Learned estimates of DFT results for real and hypothetical materials (not calculations):

KInS2 [P-4m2] was studied in ML-HSE06, where its estimated direct band gap equals 2.78 eV.

FrCsPbIBr₃ [Immm, orthorhombic] was studied in ML-HSE06, where its estimated direct band gap equals 2.72 eV.

Within ML-HSE06+D3, Cs₄MgAl₂As₄ [I222, orthorhombic] is found to have an estimated direct band gap of 2.00 eV.

Within ML-HSE06, LaAlN₂ [P2₁/c, monoclinic] is found to have an estimated direct band gap of 3.42 eV.